{"compound": "Y3Al4In2Cu2Pd2Pt2", "space_group": "I-4m2", "method": "ML-r2SCAN", "width of the hyperbolic region [eV]": 0.000}
{"compound": "Ca3LaPt8", "space_group": "R3m", "method": "ML-r2SCAN", "L*": 80.3}
{"compound": "K3InBr6", "space_group": "P42/m", "method": "ML-r2SCAN+rVV10", "formation energy with SOC [eV atom⁻¹]": -1.63}
{"compound": "Au4Ga", "space_group": "C2/m", "method": "ML-r2SCAN", "worst-axis resistivity scaling figure of merit ρ0 × λ [×10⁻¹⁶ Ω m²]": 13.1}